At the ML-r²SCAN level, Cu3Ga3Ge7La3Pr3 (space group P21) (remark: 4f levels left out) shows an estimated Eg of 0.0 eV. At the ML-r2SCAN+rVV10 with HSE06 band edges level, a CoGa3(100) (P42/mnm)/zinc diarsenide (100) (P21/c) stack (remark: this method failed a lab check) shows a Schottky barrier Φn of 0.5 eV. According to ML-r²SCAN, C15H11IO4 (space group P-1) has a static relative permittivity of 4.3. According to ML-HSE, S on Cl's site in BeCl2 (space group Ibam) (remark: further charges may be stable) has a transition level ε(+/0) measured from the VBM of 1.4 eV. At the ML-HSE level, Te vacancy in InAlTe3 (space group Cc) (remark: further charges may be stable) shows a transition level ε(0/-) measured from the VBM of 1.4 eV. At the ML-r²SCAN level, the (010) Ba2MgN2 surface (space group Ibam) (from the bulk band edges) shows an E_vac − E_VBM of 1.7 eV. According to ML-r²SCAN, a neutral Mn vacancy defect in MnB (manganese monoboride) (space group P-6m2) (Mn-rich limit) has a formation energy E_f of 3.0 eV. At the ML-r2SCAN+rVV10 level, La(001) on RhSi(001) (FeSi structure) (remark: this method failed a lab check) shows a work of separation of 3.1 J/m2. According to ML-r²SCAN, a Sn3Pt electrode on amorphous alumina (remark: a learned potential made the glass; this method failed a lab check) has an effective work function of 4.3 eV. At the ML-r2SCAN+U level, Ca3CoIrO6 (space group C2/c) shows a hole mass of 4 mₑ. According to ML-r²SCAN, Ba2Ge3Te2O12 (space group Fdd2) has a formation energy of -1.9 eV/atom. According to an ML model of a dielectric-dependent hybrid + spin-orbit coupling, the interface of barium stannate with silver antimonate, coherently strained to (001)-oriented K0.5Ag0.5TaO3 (remark: this method failed a lab check) has a conduction band offset (AgSbO3 relative to BaSnO3) of -1.6 eV. At the ML-r²SCAN level, CuHf3La2Ni3 (space group Cmm2) shows an unscreened plasma frequency of 2.8 eV. According to ML-GGA-PBEsol, Ba3FeIn4 (space group P4/mmm) has a formation energy of -0.3 eV/atom. According to ML-r2SCAN+rVV10, amorphous Sb49Sn35Ge16 oxide (remark: a learned potential made the glass) has a formation energy per atom of -1.6 eV/atom. At the ML-HSE level, amorphous Si83Ti17 oxynitride with 22% N (remark: a learned potential made the glass) shows an estimated bandgap with tail states of 3.3 eV. At the ML-HSE level, non-crystalline Se-As-Sb (11 at.% As and 8 at.% Sb, balance Se) (remark: a learned potential made the glass) shows an estimated bandgap without tail states of 1.9 eV. At the ML-r2SCAN+rVV10 with HSE06 band edges level, Cmcm TiSi2(010) on R-3 MgPSe3(0001) (remark: this method failed a lab check) shows a Schottky barrier Φn of 1.3 eV. At the ML-r2SCAN+rVV10 level, In2Pd2Sn (space group Fdd2) shows a modulus of elasticity in shear of 33 GPa. At the ML-r2SCAN+rVV10 with HSE06 band edges level, cobalt(0001) on an A-type sesquioxide-type lanthanum oxide (0001) substrate shows a Schottky barrier Φn of 2.0 eV. According to ML-r2SCAN+U, a neutral O vacancy defect in BiCuHfO6Sr (space group Pmma) (O-rich limit) has a formation energy E_f of 1.2 eV. At the ML-r²SCAN level, Se12O29 (space group C2/m) (remark: without LO-TO splitting) shows a top zone-centre optical mode of 1017 1/cm. According to ML-r2SCAN+rVV10, the (221) MoO4 surface (space group P-43n) has a surface energy of 0.2 J/m2. At the ML-r2SCAN+U level, Ba4Ce2O12PdTi (space group P-1) shows a formation energy of -3.1 eV/atom.